Estimates, from a fitted model

Columns: ML-estimated characteristic Debye temperature [kelvins]; ML-estimated coefficient of linear thermal expansion [10⁻⁶ K⁻¹]; ML-estimated formation enthalpy [eV/at.]
Nb₀.₈Co₀.₉₅Ni₀.₀₅Sb = 362 9 -0.35
Ni₀.₉₇W₀.₀₃ = 452 13 0.00
Mn0.894Fe2.086Sn = 316 15 -0.03
BaMn₂N₂ = 375 12 -0.67
SrAl₀.₇₉Ga₀.₂₁Ge = 276 15 -0.55
Cr₃I = 259 17 -0.04
K₂Ti₂Bi₂O = 166 22 -1.1
Bi₂NiPt = 180 13 -0.21
Nb0.56Mo0.44B2 = 808 6.9 -0.59
Pnma CaGe₂(BO₄)₂ = 570 8 -2.5
SnBr₀.₄₉Cl₁.₅₁ = 157 27 -1.1
Zn0.25Mg0.75SnSb2 = 222 7.1 -0.19
HfVS3Pb = 207 11 -1.3
P1 Ge₄Te₇O = 155 15 -0.24
TlPrS₂ = 202 15 -1.7
SmPS = 344 11 -1.8
La₃HfSn₅ = 225 13 -0.79
SmP₂Pt₂ = 270 12 -1.1
Ag0.05Zr0.8Hf0.2Te3 = 180 13 -0.8
Cs6K2N9 = 150 32 -0.20
Sc₂Pb = 262 14 -0.59
Mg₁₂PrRu₄ = 334 15 -0.13
P6₃/mmc Nb₃AlC₂ = 590 7.9 -0.63
CoIC₂O₂ = 207 16 -0.62